formula & symmetry & system & theory & WF [eV] \\
\hline
hexagonal Th5CSb3 & P63/mcm & (11-22) facet & ML-r2SCAN+rVV10 & 3.3 \\
orthorhombic yttrium thorium zinc phosphide (Y3Th3Zn4P2) & Pmmm & (013) facet & ML-r2SCAN+rVV10 & 3.4 \\
cubic sodium zinc silicide (Na2Zn6Si) & Fm-3m & (110) facet & ML-r2SCAN meta-GGA & 3.6 \\
tetragonal Hf-Pd-Ga compound Hf4PdGa & I422 & (110) facet & ML-r2SCAN meta-GGA & 3.7 \\
Li3HfAl4Ga12Cu8 & P2 & (100) surface & ML-r2SCAN meta-GGA & 4.2 \\
cubic Nb-Ni compound Nb3Ni & Pm-3m & (221) facet & ML-r2SCAN meta-GGA & 3.9 \\
tetragonal TaGeSb & P4/nmm & (001) facet & ML-r2SCAN meta-GGA & 4.9 \\
cubic Sc-Zn-Hg compound Sc2ZnHg & Fm-3m & (110) facet & ML-r2SCAN+rVV10 & 4.0 \\
tetragonal Nb-Cu compound NbCu2 & I4/mmm & (001) facet & ML-r2SCAN meta-GGA & 4.6 \\
monoclinic Rh-Fe-Bi compound RhFe2Bi4 & C2/m & (20-1) facet & ML-r2SCAN meta-GGA & 4.1 \\
Hf2TiV5SnSb5 & P-4m2 & (110) surface & ML-r2SCAN meta-GGA & 4.1 \\
cubic cobalt germanide (Co13Ge3) & Pm-3m & (110) facet & ML-r2SCAN meta-GGA & 4.7 \\